Estimated by a model fitted to DFT

| Compound | Symmetry | System | Method | Result |
|---|---|---|---|---|
| baddeleyite-type HfO2 | - | complex of indium substituting for hafnium and a nitrogen interstitial | surrogate HSE06 | binding energy evaluated at the host's own trapped hole's level 0.65 eV |
| 4H-SiC | P63mc | As on Si's site next to interstitial Li | estimated HSE06 | complex binding energy, As_Si(+1) + Li_i(-1) → As_Si–Li_i(0) 0.98 eV |